Please note that all values here are machine-learned estimates of the indicated method's results, not actual calculations or measurements. Some random noise has been added.

The value we adopt for the ML-r2SCAN+rVV10 separation energy per unit area (after relaxation, impurity kept on the side that minimizes the energy) of the In(101)/TaSi2(11-21) (C40 structure) stack with 2.6e14 atoms/cm² of N between the layers (remark: this method has passed no lab check, and failed one on pairs that react) is 1.5 J/m2.
Question: For the Tl(0001)/scheelite-type BaWO4(001) interface after the addition of Cl at a dose of 4.8e14 cm^-2 (remark: not checked against measurements), what is the relaxed separation energy per unit area in ML-r2SCAN? Answer: 0.3 J/m².
Turning to MoB(112) (α-MoB structure) coated with TiN(001), with 9.1 atoms of N per square nanometre at the boundary (remark: this method has passed no lab check, and failed one on pairs that react), the ML-r2SCAN+rVV10 work of adhesion (energy per area to part the interface into relaxed surfaces, leaving the impurity where the energy is lower) amounts to 2.3 J/m².
Next is Cr(110) bonded to VN(110) (rock salt structure) with O at 9.8 atoms per nm² in between (remark: this method has passed no lab check, and failed one on pairs that react), where ML-r2SCAN+rVV10 puts the work of adhesion (energy per area to part the interface into relaxed surfaces, leaving the impurity where the energy is lower) at 1.7 J/m².
In this work, the relaxed work of adhesion for an overlayer of Mo(110) on rhombohedral perovskite-type LaAlO3(10-14) with 9.9 atoms/nm² of Al at the buried interface (remark: not checked against measurements) at the ML-r2SCAN level is 1.4 J/m².
Q: What is the ML-r2SCAN+rVV10 relaxed work of separation (impurity left on the energetically preferred surface) for an overlayer of TiN(001) on sinoite-type Si2N2O(110) with B impurities at 2.4e14 cm⁻² at the buried interface (remark: this method failed its lab check)? A: 1.93 J/m2.
